ML-r2SCAN+rVV10 predicts that monoclinic tungsten trioxide-type WO₃(010) with a Mo(110) overlayer (remark: this method failed a lab check) has a work of separation of 1.85 J/m².